Properties predicted by machine learning for materials that may not exist:

two-layer HfO$_{3}$ | ML-r2SCAN+rVV10 (remark: this method failed a lab check) | reversible work of separation per unit interface area: 0.45 J m⁻²
two-layer CuF(OH) | ML-r2SCAN+rVV10 (remark: this method failed a lab check) | reversible work of separation per unit interface area: 0.86 J m⁻²
two-layer VCl$_{3}$ | ML-r2SCAN+rVV10 (remark: this method failed a lab check) | reversible work of separation per unit interface area: 0.20 J m⁻²
two-layer FeSbTe$_{3}$ | ML-r2SCAN+rVV10 (remark: this method failed a lab check) | reversible work of separation per unit interface area: 0.34 J m⁻²
bilayer ZnAl2S4 (group 186) | ML-r2SCAN+rVV10 (remark: this method failed a lab check) | reversible work of separation per unit interface area: 0.45 J m⁻²
two-layer MoS$_{2}$Se | ML-r2SCAN+rVV10 (remark: this method failed a lab check) | reversible work of separation per unit interface area: 0.32 J m⁻²
two-layer Bi$_{3}$S$_{4}$ | ML-r2SCAN+rVV10 (remark: this method failed a lab check) | reversible work of separation per unit interface area: 0.32 J m⁻²
bilayer AgCdN2H3 | ML-r2SCAN+rVV10 (remark: this method failed a lab check) | reversible work of separation per unit interface area: 0.40 J m⁻²
two-layer Nb$_{2}$NiTe$_{6}$ | ML-r2SCAN+rVV10 (remark: this method failed a lab check) | reversible work of separation per unit interface area: 0.36 J m⁻²
bilayer AgCTeO3F3 | ML-r2SCAN+rVV10 (remark: this method failed a lab check) | reversible work of separation per unit interface area: 0.28 J m⁻²
bilayer V2Se | ML-r2SCAN+rVV10 (remark: this method failed a lab check) | reversible work of separation per unit interface area: 0.49 J m⁻²
two-layer CdSeO$_{3}$(H$_{2}$O) | ML-r2SCAN+rVV10 (remark: this method failed a lab check) | reversible work of separation per unit interface area: 0.26 J m⁻²